| Formula | Symmetry | Method | Remark | Result |
|---|---|---|---|---|
| CdIr2O4 | Fd-3m | ML-r2SCAN | - | shear modulus 39.2 GPa |
| La7Ti2Mn7Sb7PdO48 | P-31c | ML-r2SCAN | without LO-TO splitting | top optical phonon 759 cm⁻¹ |